formula & theory & remark & result \\
\hline
In$_{0.1875}$Al$_{0.625}$Ga$_{0.1875}$As–InP heterointerface, pseudomorphic on GaAs(001) & ML-HSE06+SOC & this method failed a lab check & conduction-band offset (InP minus In$_{0.1875}$Al$_{0.625}$Ga$_{0.1875}$As) -0.47 eV \\
In$_x$Al$_{1-x}$As (x = 0.75)–AlAs heterointerface, pseudomorphic on GaSb(001) & ML-HSE06+SOC & this method failed a lab check & conduction-band offset (AlAs minus In$_{0.75}$Al$_{0.25}$As) 0.48 eV \\
In$_x$Ga$_{1-x}$As (x = 0.5625)–In$_x$Al$_{1-x}$As (x = 0.1875) heterointerface, pseudomorphic on In$_{0.75}$Al$_{0.25}$As(001) & ML-HSE06+SOC & this method failed a lab check & conduction-band offset (In$_{0.1875}$Al$_{0.8125}$As minus In$_{0.5625}$Ga$_{0.4375}$As) 0.83 eV \\
Ge–CdS$_{1-x}$Se$_x$ (x = 0.375) heterointerface, pseudomorphic on CdS(110) & ML-HSE06+SOC & this method failed a lab check & conduction-band offset (CdS$_{0.625}$Se$_{0.375}$ minus Ge) -0.02 eV \\
AlSb/Al0.875Ga0.125Sb on InAs(001) & ML-HSE06+SOC & this method failed a lab check & conduction-band offset (Al$_{0.875}$Ga$_{0.125}$Sb minus AlSb) 0.01 eV \\
In0.1875Al0.8125As/In0.125Ga0.875As0.875P0.125 on GaAs(001) & ML-HSE06+SOC & this method failed a lab check & conduction-band offset (In$_{0.125}$Ga$_{0.875}$As$_{0.875}$P$_{0.125}$ minus In$_{0.1875}$Al$_{0.8125}$As) -0.23 eV \\
In$_x$Ga$_{1-x}$As (x = 0.3125)–In$_{0.125}$Ga$_{0.875}$As$_{0.6875}$P$_{0.3125}$ heterointerface, pseudomorphic on In$_{0.25}$Al$_{0.75}$As(001) & ML-HSE06+SOC & this method failed a lab check & conduction-band offset (In$_{0.125}$Ga$_{0.875}$As$_{0.6875}$P$_{0.3125}$ minus In$_{0.3125}$Ga$_{0.6875}$As) 0.29 eV \\
GaAs$_{1-x}$Sb$_x$ (x = 0.4375)–GaAs heterointerface, pseudomorphic on InP(001) & ML-HSE06+SOC & this method failed a lab check & conduction-band offset (GaAs minus GaAs$_{0.5625}$Sb$_{0.4375}$) -0.19 eV \\
Si0.8125Ge0.1875/Si0.34375Ge0.65625 on GaAs0.9375Sb0.0625(001) & ML-HSE06+SOC & this method failed a lab check & conduction-band offset (Si$_{0.34375}$Ge$_{0.65625}$ minus Si$_{0.8125}$Ge$_{0.1875}$) 0.44 eV \\
GaSb/In0.25Al0.25Ga0.5As on InAs(001) & ML-HSE06+SOC & this method failed a lab check & conduction-band offset (In$_{0.25}$Al$_{0.25}$Ga$_{0.5}$As minus GaSb) -0.53 eV \\
Zn0.25Cd0.75Se/MgSe0.875Te0.125 on InAs(001) & ML-HSE06+SOC & this method failed a lab check & conduction-band offset (MgSe$_{0.875}$Te$_{0.125}$ minus Zn$_{0.25}$Cd$_{0.75}$Se) 1.12 eV \\
AlSb/In0.25Al0.5625Ga0.1875As0.25Sb0.75 on GaSb(001) & ML-HSE06+SOC & this method failed a lab check & conduction-band offset (In$_{0.25}$Al$_{0.5625}$Ga$_{0.1875}$As$_{0.25}$Sb$_{0.75}$ minus AlSb) -0.25 eV \\
In$_x$Al$_{1-x}$As (x = 0.3125)–In$_{0.4375}$Al$_{0.375}$Ga$_{0.1875}$As$_{0.5}$P$_{0.5}$ heterointerface, pseudomorphic on In$_{0.5625}$Al$_{0.4375}$P(001) & ML-HSE06+SOC & this method failed a lab check & conduction-band offset (In$_{0.4375}$Al$_{0.375}$Ga$_{0.1875}$As$_{0.5}$P$_{0.5}$ minus In$_{0.3125}$Al$_{0.6875}$As) -0.08 eV \\
In$_{0.5625}$Ga$_{0.4375}$As$_{0.625}$P$_{0.375}$–In$_x$Al$_{1-x}$P (x = 0.9375) heterointerface, pseudomorphic on GaSb(001) & ML-HSE06+SOC & this method failed a lab check & conduction-band offset (In$_{0.9375}$Al$_{0.0625}$P minus In$_{0.5625}$Ga$_{0.4375}$As$_{0.625}$P$_{0.375}$) 0.30 eV \\
AlAs$_{1-x}$Sb$_x$ (x = 0.125)–Al$_{0.25}$Ga$_{0.75}$As$_{0.5}$Sb$_{0.5}$ heterointerface, pseudomorphic on GaAs(001) & ML-HSE06+SOC & this method failed a lab check & conduction-band offset (Al$_{0.25}$Ga$_{0.75}$As$_{0.5}$Sb$_{0.5}$ minus AlAs$_{0.875}$Sb$_{0.125}$) 0.29 eV \\
Zn0.5625Cd0.4375Se/AlSb on GaSb(001) & ML-HSE06+SOC & this method failed a lab check & conduction-band offset (AlSb minus Zn$_{0.5625}$Cd$_{0.4375}$Se) 1.05 eV \\
In$_x$Al$_{1-x}$As (x = 0.125)–Si$_{1-x}$Sn$_x$ (x = 0.125) heterointerface, pseudomorphic on GaAs(001) & ML-HSE06+SOC & this method failed a lab check & conduction-band offset (Si$_{0.875}$Sn$_{0.125}$ minus In$_{0.125}$Al$_{0.875}$As) -0.40 eV \\
InSb–AlAs$_{1-x}$P$_x$ (x = 0.875) heterointerface, pseudomorphic on GaAs(001) & ML-HSE06+SOC & this method failed a lab check & conduction-band offset (AlAs$_{0.125}$P$_{0.875}$ minus InSb) 0.16 eV \\
InP–GaAs$_{1-x}$Sb$_x$ (x = 0.125) heterointerface, pseudomorphic on InAs(001) & ML-HSE06+SOC & this method failed a lab check & conduction-band offset (GaAs$_{0.875}$Sb$_{0.125}$ minus InP) -0.25 eV \\
In0.625Al0.375As0.3125P0.6875/In0.1875Al0.8125As on In0.5Ga0.5As(001) & ML-HSE06+SOC & this method failed a lab check & conduction-band offset (In$_{0.1875}$Al$_{0.8125}$As minus In$_{0.625}$Al$_{0.375}$As$_{0.3125}$P$_{0.6875}$) 0.11 eV \\
In0.8125Al0.1875As0.0625P0.9375/In0.3125Ga0.6875As on Si0.25Ge0.75(001) & ML-HSE06+SOC & this method failed a lab check & conduction-band offset (In$_{0.3125}$Ga$_{0.6875}$As minus In$_{0.8125}$Al$_{0.1875}$As$_{0.0625}$P$_{0.9375}$) -0.38 eV \\
Hg$_{0.4375}$Cd$_{0.1875}$Mg$_{0.375}$Te–MgS heterointerface, pseudomorphic on CdTe(110) & ML-HSE06+SOC & this method failed a lab check & conduction-band offset (MgS minus Hg$_{0.4375}$Cd$_{0.1875}$Mg$_{0.375}$Te) 0.38 eV \\
In$_x$Ga$_{1-x}$As (x = 0.5)–In$_{0.3125}$Al$_{0.6875}$As$_{0.875}$P$_{0.125}$ heterointerface, pseudomorphic on InP(001) & ML-HSE06+SOC & this method failed a lab check & conduction-band offset (In$_{0.3125}$Al$_{0.6875}$As$_{0.875}$P$_{0.125}$ minus In$_{0.5}$Ga$_{0.5}$As) 0.79 eV \\
Al$_{0.1875}$Ga$_{0.8125}$As$_{0.4375}$P$_{0.5625}$–GaAs$_{1-x}$Sb$_x$ (x = 0.125) heterointerface, pseudomorphic on GaAs(001) & ML-HSE06+SOC & this method failed a lab check & conduction-band offset (GaAs$_{0.875}$Sb$_{0.125}$ minus Al$_{0.1875}$Ga$_{0.8125}$As$_{0.4375}$P$_{0.5625}$) -0.25 eV \\
In$_{0.1875}$Ga$_{0.8125}$As$_{0.75}$P$_{0.25}$–GaSb heterointerface, pseudomorphic on AlP(001) & ML-HSE06+SOC & this method failed a lab check & conduction-band offset (GaSb minus In$_{0.1875}$Ga$_{0.8125}$As$_{0.75}$P$_{0.25}$) -0.12 eV \\
Al$_x$Ga$_{1-x}$As (x = 0.9375)–Si$_{1-x}$Ge$_x$ (x = 0.15625) heterointerface, pseudomorphic on Si$_{0.75}$Ge$_{0.25}$(001) & ML-HSE06+SOC & this method failed a lab check & conduction-band offset (Si$_{0.84375}$Ge$_{0.15625}$ minus Al$_{0.9375}$Ga$_{0.0625}$As) -0.21 eV \\
In$_{0.125}$Al$_{0.5}$Ga$_{0.375}$As$_{0.25}$Sb$_{0.75}$–In$_{0.625}$Al$_{0.375}$As$_{0.1875}$P$_{0.8125}$ heterointerface, pseudomorphic on GaAs$_{0.0625}$Sb$_{0.9375}$(001) & ML-HSE06+SOC & this method failed a lab check & conduction-band offset (In$_{0.625}$Al$_{0.375}$As$_{0.1875}$P$_{0.8125}$ minus In$_{0.125}$Al$_{0.5}$Ga$_{0.375}$As$_{0.25}$Sb$_{0.75}$) -0.34 eV \\
InAs$_{1-x}$P$_x$ (x = 0.875)–GaAs heterointerface, pseudomorphic on GaSb(001) & ML-HSE06+SOC & this method failed a lab check & conduction-band offset (GaAs minus InAs$_{0.125}$P$_{0.875}$) -0.19 eV \\
In$_x$Ga$_{1-x}$As (x = 0.5)–AlAs heterointerface, pseudomorphic on InP(001) & ML-HSE06+SOC & this method failed a lab check & conduction-band offset (AlAs minus In$_{0.5}$Ga$_{0.5}$As) 0.59 eV \\
In$_x$Al$_{1-x}$N (x = 0.125)–Al$_x$Ga$_{1-x}$N (x = 0.75) heterointerface, pseudomorphic on GaN(0001) & ML-HSE06+SOC & this method failed a lab check & conduction-band offset (Al$_{0.75}$Ga$_{0.25}$N minus In$_{0.125}$Al$_{0.875}$N) 0.29 eV \\
CdS–In$_{0.9375}$Ga$_{0.0625}$As$_{0.8125}$Sb$_{0.1875}$ heterointerface, pseudomorphic on GaAs(001) & ML-HSE06+SOC & this method failed a lab check & conduction-band offset (In$_{0.9375}$Ga$_{0.0625}$As$_{0.8125}$Sb$_{0.1875}$ minus CdS) -0.05 eV \\
Si$_{0.625}$Ge$_{0.34375}$Sn$_{0.03125}$–Si$_{1-x}$Ge$_x$ (x = 0.3125) heterointerface, pseudomorphic on Si$_{0.9375}$Ge$_{0.0625}$(001) & ML-HSE06+SOC & this method failed a lab check & conduction-band offset (Si$_{0.6875}$Ge$_{0.3125}$ minus Si$_{0.625}$Ge$_{0.34375}$Sn$_{0.03125}$) 0.00 eV \\